Task: estimate the ML-r2SCAN+U result for a neutral O-site vacancy in Li2CuSiO4 (Pmn21) (μ_O at the O-rich limit).
Answer: E_f 4.57 eV